Compound; Space group; Case; Functional; Scalar surface stress ½ Tr f (positive if tensile) [N/m]
Hf₂MoZn₂; P3̄; (0001)-oriented surface; ML-r2SCAN; 1.3
Ge₂SnS₃; P2₁/m; (100)-oriented surface; ML-r2SCAN+rVV10; 0.2